Properties predicted by machine learning for known or invented materials (not first-principles results).

Within ML-r2SCAN, Co2NbRu3 (P4/mmm) is found to have an energy of formation of 0.00 eV per atom.